Surrogate-model predictions

film of LaS(100) [Fm-3m] on V5Si3(100) [I4/mcm] / ML-r2SCAN+rVV10 / work of interfacial separation: 2.2 J/m^2
C2/m Hf2Te(100) on P63/mmc Zr(10-11) / ML-r2SCAN+rVV10 / work of interfacial separation: 2.6 J/m^2
film of TiW(111) [Fd-3m] [bcc (111)] on YMg(100) [Pm-3m] / ML-r2SCAN+rVV10 / work of interfacial separation: 3.3 J/m^2
film of CuAlSe2(110) [I-42d] on ZrOS(110) [P2_13] / ML-r2SCAN+rVV10 / work of interfacial separation: 1.3 J/m^2
film of Ag(100) [Fm-3m] on WSi2(001) [I4/mmm] / ML-r2SCAN+rVV10 / work of interfacial separation: 2.2 J/m^2
interface between Sc(0001) and In2O3(01−12) (corundum type) / ML-r2SCAN+rVV10 (remark: this method failed a lab check: a work of adhesion's change between two substrates) / work of separation (WoS): 5.6 J/m^2
Fm-3m Pt(110) on P2/c GdTaO4(010) / ML-r2SCAN+rVV10 (remark: this method failed a lab check: work of separation) / work of interfacial separation: 1.1 J/m^2
film of PtSn2(111) [Fm-3m] on Al(110) [Fm-3m] / ML-r2SCAN+rVV10 / work of interfacial separation: 1.5 J/m^2
film of PtSb(10-10) [P6_3/mmc] on PbS(111) [Fm-3m] / ML-r2SCAN+rVV10 (remark: this method failed a lab check: work of separation) / work of interfacial separation: 0.4 J/m^2
film of CdSe(110) [F-43m] on Ba2BiSbO6(10-14) [R-3] / ML-r2SCAN+rVV10 / work of interfacial separation: 0.6 J/m^2
Pm-3m LaMg(110) on I4/mmm Sr3Ti2O7(001) / ML-r2SCAN+rVV10 (remark: this method failed a lab check: work of separation) / work of interfacial separation: 1.1 J/m^2
film of MnPt(001) [P4/mmm] on Mn2Au(001) [I4/mmm] / ML-r2SCAN+rVV10 / work of interfacial separation: 3.2 J/m^2
Pm-3m ThTe(110) on Im-3m Mo(110) / ML-r2SCAN+rVV10 / work of interfacial separation: 3 J/m^2
Fm-3m TaN(100) on I41/amd WB(112) / ML-r2SCAN+rVV10 / work of interfacial separation: 3.6 J/m^2
film of Os(10-10) [P6_3/mmc] on TbZn(110) [Pm-3m] / ML-r2SCAN+rVV10 / work of interfacial separation: 4.1 J/m^2
Fm-3m LiH(100) on I-4 ZnAl2Se4(100) / ML-r2SCAN+rVV10 / work of interfacial separation: 0.2 J/m^2
I4/mmm Y2BiO2(001) on I4/mmm Pt2Si(100) / ML-r2SCAN+rVV10 / work of interfacial separation: 3 J/m^2
film of Ba3SnO(100) [Pm-3m] on Y3TaO7(010) [C222_1] / ML-r2SCAN+rVV10 (remark: this method failed a lab check: work of separation) / work of interfacial separation: 1.4 J/m^2
P42/mnm GeO2(100) on R3m InSe(0001) / ML-r2SCAN+rVV10 / work of interfacial separation: 0.2 J/m^2
film of ZrN(100) [Fm-3m] on CuCl(110) [F-43m] / ML-r2SCAN+rVV10 (remark: this method failed a lab check: work of separation) / work of interfacial separation: 1.1 J/m^2
film of MnGa(001) [P4/mmm] on ZrSi(010) [Cmcm] / ML-r2SCAN+rVV10 / work of interfacial separation: 3.2 J/m^2
film of NiSi(011) [Pnma] on RbNdS2(10-11) [R-3m] / ML-r2SCAN+rVV10 (remark: this method failed a lab check: work of separation) / work of interfacial separation: 0.9 J/m^2
film of NbP(001) [I4_1md] on BiVO4(110) [C2/c] / ML-r2SCAN+rVV10 (remark: this method failed a lab check: work of separation) / work of interfacial separation: 2.7 J/m^2
interface between Sr(111) and lithiophosphate-type Li3PO4(010) / ML-r2SCAN+rVV10 (remark: this method failed a lab check: a work of adhesion's change between two substrates) / work of separation (WoS): 0.4 J/m^2
film of TiRe(111) [Pm-3m] on MgSe(100) [Fm-3m] / ML-r2SCAN+rVV10 (remark: this method failed a lab check: work of separation) / work of interfacial separation: 1.8 J/m^2
film of TiB2(10-12) [P6/mmm] on CoSi(100) [P2_13] / ML-r2SCAN+rVV10 / work of interfacial separation: 3.9 J/m^2
film of Li2S(110) [Fm-3m] on LaInO3(001) [Pnma] / ML-r2SCAN+rVV10 / work of interfacial separation: 1.3 J/m^2
P63mc BeO(10-10) on P4/nmm LaCuOSe(100) / ML-r2SCAN+rVV10 / work of interfacial separation: 1 J/m^2
film of ScSb(100) [Fm-3m] on FeNi3(100) [Pm-3m] / ML-r2SCAN+rVV10 / work of interfacial separation: 2.8 J/m^2
I4/mmm NbPd3(112) on P-3m1 Sc2C(0001) / ML-r2SCAN+rVV10 / work of interfacial separation: 3.5 J/m^2
film of LiPd(10-10) [P-6m2] on RbHoSe2(10-14) [R-3m] / ML-r2SCAN+rVV10 (remark: this method failed a lab check: work of separation) / work of interfacial separation: 1.2 J/m^2
film of NbGa3(001) [I4/mmm] on NdSe2(100) [P2_1/c] / ML-r2SCAN+rVV10 (remark: this method failed a lab check: work of separation) / work of interfacial separation: 1.3 J/m^2